Within an ML model of a dielectric-dependent hybrid+SOC, BaTiO3/PbHf0.5Ti0.5O3 on Sr0.5Pb0.5TiO3(001) (remark: this method failed a lab check) is found to have a VBO (BaTiO3 − PbHf0.5Ti0.5O3) of -0.7 eV.